Output of a DFT surrogate for real and hypothetical materials (not simulated directly)

## CsF(100) on Cu2CdGeSe4(001)
ML-r2SCAN+rVV10 results
remark: this method failed a lab check
ideal work of separation: 0.4 J/m²